Estimated by a model fitted to DFT

Q: What does estimated r²SCAN+rVV10 give for cubic ZrMo2 (100) with a cubic LaPd3 (100) overlayer?
A: The ideal work of separation (W_sep) is 4.4 J/m².

Task: estimate the estimated r²SCAN+rVV10 result for L12 ThRh3 (110) with an orthorhombic Nb3B4 (001) overlayer.
Answer: ideal work of separation (W_sep) 5.2 J/m²